Estimates from a network trained on simulations for real and hypothetical materials (not first-principles results):

ML-r2SCAN gives Ba1 F20 Mo1 Sn2 Ta2 [P1] an electron mass (along c) of 13.8 m_e. ML-r²SCAN+rVV10 gives Gd1 Li1 S1 Se2 Sr1 [Cmcm] an electron mass (along c) of 0.99 m_e. ML-r2SCAN gives Cd2 Cs1 In1 S4 [I4̄2m] an electron mass (along c) of 0.276 m_e. ML-r²SCAN+U gives Cr1 Ni3 S12 V2 [P1] an electron mass (along c) of 3.0 m_e. ML-r2SCAN predicts that K1 O8 P2 Rb1 Zn2 [Pna2₁] has an electron mass (along c) of 0.49 m_e. ML-r²SCAN+rVV10 predicts that Mg1 S8 Sc4 Sr1 [P2₁2₁2₁] has an electron mass (along c) of 1.62 m_e. ML-r²SCAN+rVV10 gives Ag1 Cs2 Sb1 [Cmcm] an electron mass (along c) of 0.37 m_e. ML-r2SCAN gives Ag2 Pb1 S4 Sn1 [Pmn2₁] an electron mass (along c) of 0.65 m_e. ML-r2SCAN predicts that La4 N2 Te3 [Pnnm] has an electron mass (along c) of 0.80 m_e. ML-r2SCAN gives Li2 O3 Se1 [P3̄m1] an electron mass (along c) of 2.31 m_e. ML-r2SCAN predicts that As2 Ca4 O1 [I4/mmm] has an electron mass (along c) of 0.85 m_e. ML-r²SCAN+rVV10 gives Ba2Sr3SbTe2F9 [P-1] an electron mass (along c) of 1.80 m_e. ML-r²SCAN+rVV10 predicts that Rb4Au2SbAs [Amm2] has an electron mass (along c) of 0.51 m_e. ML-r2SCAN predicts that CrO3 [P63/mcm] has an electron mass (along c) of 2.53 m_e. ML-r2SCAN predicts that Ba4 Bi1 Mo4 O18 Rb1 [P2/c] has an electron mass (along c) of 5.0 m_e. ML-r²SCAN+rVV10 predicts that Mg4 Rb1 Sb3 [P4/mmm] has an electron mass (along c) of 0.65 m_e. ML-r²SCAN+U gives Co2 Ni1 O12 Pr3 [R3] an electron mass (along c) of 5.4 m_e. ML-r2SCAN gives B1 O24 Se3 Sn1 Y3 [Pc] an electron mass (along c) of 2.17 m_e. ML-r²SCAN+rVV10 gives Br4 Fr1 H2 K1 [I422] an electron mass (along c) of 0.40 m_e. ML-r2SCAN predicts that Fr3 S4 Sn1 [I4/mmm] has an electron mass (along c) of 2.05 m_e. ML-r²SCAN+U predicts that Cl4 Co1 Tl2 [P2₁/m] has an electron mass (along c) of 11.2 m_e. ML-r2SCAN predicts that La1 Na1 O2 [Pnma] has an electron mass (along c) of 0.72 m_e. ML-r2SCAN gives RbPbF5 [Imma] an electron mass (along c) of 1.06 m_e. ML-r2SCAN gives NaCa2Ta5O15 [P4bm] an electron mass (along c) of 1.14 m_e.